Machine-learning estimates

When ErNiCo3 [Cmmm] is calculated with ML-r2SCAN (remark: 4f levels left out), the estimated VBM–CBM gap is 0.00 eV.
When As₂SeTe₂ [R-3m, No. 166] is calculated with ML-r2SCAN+rVV10, the orientation-averaged linear expansion coefficient α(300 K) is 18.7 10⁻⁶/K.